Crystal & Symmetry & System & Method & Remark & Result \\
\hline
Nb2C(011) [Pnma]/Rh(111) [Fm-3m] & - & - & ML-r²SCAN+rVV10 & this method failed a lab check & work of separation 4.57 J m⁻² \\
non-crystalline Ti0.74Sc0.26O1.87 & - & - & ML-r²SCAN+rVV10 & a learned potential made the glass & elastic modulus 128 GPa \\
MgGa2Te3Se & P1 & - & ML-r²SCAN+rVV10 & - & hole effective mass mh* 0.66 m_e \\
ULi4S5 & I4/m & Mg substituting for Li, growth conditions giving the lowest defect formation energy & ML-r²SCAN with HSE06 band edges & further charges may be stable & formation energy (EF = Eg/2) -0.28 eV \\
Pt2Si/AlP(001) contact & - & - & ML-r2SCAN & - & γ_int 0.71 J m⁻² \\
Ca15PoS14 & Immm & (100) surface & ML-r²SCAN+D4 & - & ionization potential (IP) 4.11 eV \\
Mo2GaC & C2/m & - & ML-r2SCAN & - & plasma energy ħω_p 4.66 eV \\
TcW17TaS35 & Cm & neutral S vacancy, S-rich regime & ML-r²SCAN+rVV10 & - & formation energy E_f 2.96 eV \\
V2(PO4)(P2O7) & I212121 & - & ML-r²SCAN+U & - & hole effective mass mh* 13.4 m_e \\
Mg(10-10) [P63/mmc]/NiSi(011) [Pnma] & - & - & ML-r²SCAN+rVV10 & this method failed a lab check & work of separation 2.27 J m⁻² \\
Sn8CoZn7Ca8N16 & R3m & - & ML-PBEsol & - & G 49 GPa \\
Pd2MoBr & Pmn21 & - & ML-r²SCAN, from the Fermi surface & - & mean intraband plasma frequency 3.08 eV \\